Q: What does ML-r²SCAN give for LuSn (Pm-3m, no. 221)?
A: The lightness in the CIE L*a*b* color space is 78.7.

Task: estimate the ML-r²SCAN result for Ta<sub>3</sub>Nb<sub>2</sub>ZnN<sub>6</sub> (Cm, no. 8).
Answer: lightness in the CIE L*a*b* color space 76.0

Task: estimate the ML-r²SCAN result for Hf<sub>4</sub>Rh<sub>3</sub>Se<sub>2</sub>O<sub>4</sub> (P-1, no. 2).
Answer: lightness in the CIE L*a*b* color space 65.3

Task: estimate the ML-r²SCAN result for Ir<sub>2</sub>NiSn (I4/mmm, no. 139).
Answer: lightness in the CIE L*a*b* color space 79.8

Task: estimate the ML-r²SCAN result for ZnLa2Sn4 (Cmmm).
Answer: lightness in the CIE L*a*b* color space 79.2

Task: estimate the ML-r²SCAN result for TiRh<sub>5</sub>Sn (P4/mmm, no. 123).
Answer: lightness in the CIE L*a*b* color space 82.6

Task: estimate the ML-r²SCAN result for Ge6In2Ga (Fmmm).
Answer: lightness in the CIE L*a*b* color space 81.2

Task: estimate the ML-r²SCAN result for CoEr3FeGe4 (I-43m, No. 217).
Answer: lightness in the CIE L*a*b* color space 74.1

Task: estimate the ML-r²SCAN result for La<sub>2</sub>Co<sub>2</sub>In (Immm, no. 71).
Answer: lightness in the CIE L*a*b* color space 79.6

Task: estimate the ML-r²SCAN result for Au<sub>3</sub>Ni<sub>4</sub>Sn (Pmma, no. 51).
Answer: lightness in the CIE L*a*b* color space 79.4

Task: estimate the ML-r²SCAN result for Y<sub>3</sub>Ni<sub>2</sub>In<sub>9</sub> (Immm, no. 71).
Answer: lightness in the CIE L*a*b* color space 79.6

Task: estimate the ML-r²SCAN result for NiRu3Ti4 (Pmmm).
Answer: lightness in the CIE L*a*b* color space 78.8

Q: What does ML-r²SCAN give for Cu2Ga2Tb (I4/mmm, No. 139)?
A: The lightness in the CIE L*a*b* color space is 77.3.

Task: estimate the ML-r²SCAN result for La<sub>2</sub>IrPd<sub>3</sub>Ge<sub>4</sub> (P4mm, no. 99).
Answer: lightness in the CIE L*a*b* color space 74.3

Q: What does ML-r²SCAN give for Fe2CuIr9Pd12 (P4/mmm)?
A: The lightness in the CIE L*a*b* color space is 88.8.

Q: What does ML-r²SCAN give for Ca<sub>2</sub>La<sub>3</sub>Co<sub>2</sub> (C2/m, no. 12)?
A: The lightness in the CIE L*a*b* color space is 80.3.